Values estimated by a neural network (not simulated directly).

ML-DD-RSH-CAM run on RbYMo2O8 [P-3m1], Zr on Y's site (remark: further charges may be stable) finished: trap level Et − Ev (0/+) = 5.98 eV
ML-r2SCAN with HSE06 band edges run on SrBe₄CdSe₆ [P1], antisite Se on the Be sublattice (remark: further charges may be stable) finished: trap level Et − Ev (-/0) = 1.71 eV
ML-DFT (r2SCAN) run on amorphous Fe82P13W5 (remark: a learned potential made the glass) finished: formation energy per atom (E_form) = 0.02 eV per atom
ML-r2SCAN+rVV10 with HSE06 band edges run on Cmc2₁ Bi₂GeO₅(100) with a Fm3̄m Cu(100) overlayer (remark: this method failed a lab check) finished: n-type barrier height = 0.60 eV
ML-r2SCAN+U+rVV10 run on Li₂MnI₂Br₂ [C2/m] finished: hole effective mass = 1.51 mₑ
ML-r2SCAN+rVV10 run on amorphous 56.2MgO·25Al₂O₃·18.7SiO₂ (remark: a learned potential made the glass) finished: formation energy per atom (E_form) = -3.07 eV per atom
ML-DFT (r2SCAN) run on YbPtO3 [Cmcm], neutral O vacancy, O-rich finished: energy of formation = 2.60 eV
ML-DFT (r2SCAN) run on CsGaS₃ [P2₁/c] (remark: without LO-TO splitting) finished: highest Γ-point phonon frequency = 486 cm^-1
ML-DFT (r2SCAN) run on OsCo on top of amorphous SiO₂ (remark: a learned potential made the glass; this method failed a lab check) finished: effective work function = 4.50 eV
ML-DFT (r2SCAN) run on amorphous 37.8Ta₂O₅·42.5SiO₂·19.7Ga₂O₃ (remark: a learned potential made the glass) finished: low-frequency dielectric constant = 10.3
ML-DFT (r2SCAN) run on Hf₄Ru [I4/m], (310) face finished: electron work function = 4.21 eV
ML-r2SCAN+rVV10 with HSE06 band edges run on Nb(110)/monolayer BiOBr (remark: this method failed a lab check) finished: n-type barrier height = -0.67 eV